# Values estimated by a neural network for known or invented materials

Mg8Ag6Al [R-3] | ML-DFT-r2SCAN | lowest plasmon 9 eV
Sc₄Bi₂P [#140] | ML-DFT-r2SCAN | lowest plasmon 16 eV